Surrogate-model predictions

ML-predicted r2SCAN+rVV10 gives Fm-3m Ca(110) on I4/mmm TiH2(112) a work of separation of 1.26 J/m2.
ML-predicted r2SCAN+rVV10 predicts that Hf$_2$Si (001) deposited on P (010) (remark: this method failed a lab check: work of separation) has a work of separation of 3.17 J/m2.
ML-predicted r2SCAN+rVV10 predicts that GeF$_2$ (101) deposited on BaAl$_2$O$_4$ (10$\bar{1}$0) has a work of separation of 1.21 J/m2.
ML-predicted r2SCAN+rVV10 gives ThN (111) deposited on GaS (0001) (remark: this method failed a lab check: work of separation) a work of separation of 1.73 J/m2.
ML-predicted r2SCAN+rVV10 predicts that I41/amd BaCu2O2(100) on P-3m1 La2O3(0001) has a work of separation of 0.84 J/m2.
ML-predicted r2SCAN+rVV10 gives Nb$_2$Se$_3$ (10$\bar{1}$) deposited on Li$_2$S (110) (remark: this method failed a lab check: work of separation) a work of separation of 0.39 J/m2.
ML-predicted r2SCAN+rVV10 gives SrCaSi (100) deposited on CaSe (100) a work of separation of 0.58 J/m2.
ML-predicted r2SCAN+rVV10 predicts that LaH$_2$ (111) deposited on ZrB$_{12}$ (111) has a work of separation of 3.51 J/m2.
ML-predicted r2SCAN+rVV10 predicts that HfSiS (001) deposited on ScAl$_3$ (100) has a work of separation of 1.14 J/m2.
ML-predicted r2SCAN+rVV10 predicts that Al3Sc(111) on V2C(110) (ζ-Fe2N structure) (remark: this method has passed no lab check, and failed one on pairs that react) has a work of separation of 3.27 J/m2.
ML-predicted r2SCAN+rVV10 predicts that Pm-3m TmMg(100) on Fm-3m Ir2P(110) has a work of separation of 4.35 J/m2.
ML-predicted r2SCAN+rVV10 gives YGe$_3$ (010) deposited on SrMoO$_4$ (001) (remark: this method failed a lab check: work of separation) a work of separation of 1.46 J/m2.